Surrogate-model predictions

Q: What does surrogate r2SCAN+rVV10 give for palladium(111) on a LaCd(111) substrate?
A: The W_sep is 3.71 J m⁻².

Task: estimate the surrogate r2SCAN+rVV10 result for cobalt digermanide (201) on a manganese aluminum (001) substrate.
Answer: W_sep 3.08 J m⁻²

Q: What does surrogate r2SCAN+rVV10 give for nickel monosilicide (001) on an iridium trifluoride (01-12) substrate (remark: this method failed a lab check: work of separation)?
A: The W_sep is 2.49 J m⁻².

Task: estimate the surrogate r2SCAN+rVV10 result for LaNi2(110) on a V2GaC(0001) substrate.
Answer: W_sep 3.83 J m⁻²

Task: estimate the surrogate r2SCAN+rVV10 result for Fm-3m Cs2ZrCl6(100) on P63mc AlN(11-20).
Answer: W_sep 0.3 J m⁻²

Q: What does surrogate r2SCAN+rVV10 give for titanium disilicide (021) [Cmcm] on a molybdenum digermanide (001) substrate?
A: The W_sep is 3.05 J m⁻².

Task: estimate the surrogate r2SCAN+rVV10 result for Pm-3m SrMg(110) on Pnma TiSi(110).
Answer: W_sep 1.75 J m⁻²

Task: estimate the surrogate r2SCAN+rVV10 result for silver zinc tin sulfide (001) on a rhombohedral molybdenum disulfide (0001) substrate.
Answer: W_sep 0.39 J m⁻²

Q: What does surrogate r2SCAN+rVV10 give for Fm-3m ScSb(100) on Fm-3m Cs2ZrCl6(110) (remark: this method failed a lab check: work of separation)?
A: The W_sep is 0.24 J m⁻².

Q: What does surrogate r2SCAN+rVV10 give for BaO-terminated barium titanate (001) with an aluminum(111) overlayer (remark: this method failed a lab check: a work of adhesion's change between two substrates)?
A: The W_sep is 0.57 J m⁻².

Task: estimate the surrogate r2SCAN+rVV10 result for KNdTe2(10-11) on a gallium antimonide (110) substrate.
Answer: W_sep 0.26 J m⁻²

Q: What does surrogate r2SCAN+rVV10 give for Pm-3m ZrRh3(111) on R-3 ZnSnF6(11-20) (remark: this method failed a lab check: work of separation)?
A: The W_sep is 1.4 J m⁻².